Within ML-r2SCAN+rVV10 with HSE06 band edges, Fm-3m Pd(110) on P63/mmc Al5C3N(0001) (remark: this method failed a lab check) is found to have an electron barrier height of 1.12 eV. Within ML-r2SCAN+rVV10 with HSE06 band edges, P63/mmc Be(10-11) on Pm-3m CsHgF3(100) (remark: this method failed a lab check) is found to have an electron barrier height of -0.04 eV. hexagonal Hf2S(0001)/tetragonal AgLaOS(001) was studied in ML-r2SCAN+rVV10 with HSE06 band edges (remark: this method failed a lab check), where its electron barrier height equals 0.60 eV. P63/mmc Ti2AlC(0001) on P-3m1 La2O2S(01-11) was studied in ML-r2SCAN+rVV10 with HSE06 band edges (remark: this method failed a lab check), where its electron barrier height equals 0.52 eV. fcc Rh(100)/cubic AlP(100) was studied in ML-r2SCAN+rVV10 with HSE06 band edges (remark: this method failed a lab check), where its electron barrier height equals 1.17 eV. Within ML-r2SCAN+rVV10 with HSE06 band edges, tetragonal Ta4N5(100)/trigonal La2O3(0001), fit 3 (remark: this method failed a lab check) is found to have an electron barrier height of 1.31 eV. Within ML-r2SCAN+rVV10 with HSE06 band edges, cubic PdCu3(110)/hexagonal LaSeF(0001) (remark: this method failed a lab check) is found to have an electron barrier height of 0.42 eV. Within ML-r2SCAN+rVV10 with HSE06 band edges, tetragonal MoSi2(101)/hexagonal Li3As(0001) (remark: this method failed a lab check) is found to have an electron barrier height of 0.17 eV.